| Crystal | Space group | Case | Theory | Remark | Formation energy at the VBM for charge state -1 [eV] |
|---|---|---|---|---|---|
| Li₆YCd₃Ag₃Sn₃Se₁₅ | I4̄ | vacant Li site, Δμ at the growth limit of lowest defect ΔH_f | ML-r²SCAN with HSE06 band edges | further charges may be stable | 1.41 |
| Zn₃Se₂S | Cc | F-on-S substitution, Δμ at the growth limit of lowest defect ΔH_f | ML-r²SCAN with HSE06 band edges | further charges may be stable | 3.85 |
| MnGa₂Se₂S₂ | C2 | Mn-on-S antisite, Δμ at the growth limit of lowest defect ΔH_f | ML-r²SCAN+rVV10 with HSE06 band edges | further charges may be stable | 3.86 |
| LuBi₃O₆ | R3̄ | N-on-O substitution, Δμ at the growth limit of lowest defect ΔH_f | ML-r²SCAN with HSE06 band edges | further charges may be stable | 4.44 |